| crystal | space group | method | static k value |
|---|---|---|---|
| KAl(SO₄)Cl₂ | P2₁2₁2₁ | ML-r²SCAN | 5.42 |
| Y4Al2S9 | P21/c | ML-r²SCAN | 15.9 |
| TlCuSe | P4/nmm | ML-r2SCAN and r2SCAN+rVV10 | 39.4 |
| BeW₃O₇ | P6₃ | ML-r²SCAN | 13.4 |
| Rb₂Ni₃W₇Cl₅O₂₂ | P4₁2₁2 | ML-PBEsol+U | 14.3 |
| CaMg5Sb2O2N6 | P1 | ML-r²SCAN | 12.3 |
| Ba₄GaRuO₈ | Cmmm | ML-r2SCAN and HSE06 | 20.4 |
| RbSrSnP4N9 | P31m | ML-r²SCAN | 10.2 |
| Ga₃W₂Se₇ | P6̄ | ML-r2SCAN and r2SCAN+rVV10 | 10.1 |
| Na₂CuTiO₄ | P1̄ | ML-r2SCAN+U, with HSE06's ε∞ | 21.4 |
| rubidium cadmium bromide | Pm3̄m | ML-r2SCAN and r2SCAN+rVV10 | 13.8 |
| orthorhombic perovskite samarium scandate | - | ML-r2SCAN, with HSE06's ε∞ | 24.0 |
| Y3InO6 | P1 | ML-HSE | 12.9 |
| AuIrF₆ | P1̄ | ML-r²SCAN | 7.3 |
| cubic potassium hexafluoromanganate(IV) | - | ML-r2SCAN+U | 5.08 |
| beta-tin tetraborate | - | ML-r²SCAN | 18.5 |
| Mn₁₈VFe₁₃CuO₄₄ | Pnma | ML-r2SCAN+U and HSE06 | 15.1 |
| Ba2MgP2 | Cmc21 | ML-r²SCAN | 16.0 |
| Ta₃Be₂Si₂PO₁₆ | Pm | ML-r2SCAN+U and HSE06 | 11.2 |
| Zn₇Cd₅Se₆S₆ | Cm | ML-r2SCANh | 9.1 |
| scandium tantalate | P1̄ | ML-r2SCAN and HSE06 | 21.0 |
| PrTmSe₃ | Pna2₁ | ML-r2SCANh | 18.5 |
| zinc oxalate | P2₁/c | ML-r²SCAN | 8.4 |
| Sr2SnS4 | Ama2 | ML-r2SCAN and r2SCAN+rVV10 | 11.3 |